At the ML-r²SCAN with HSE06 band edges level, the NbPt2/Si (110) metal-semiconductor junction (remark: this method failed a lab check) shows an electron barrier of 0.66 eV.
According to ML-r²SCAN with HSE06 band edges, the ScIn3/InGaAs2 (001) metal-semiconductor junction (remark: this method failed a lab check) has an electron barrier of -0.40 eV.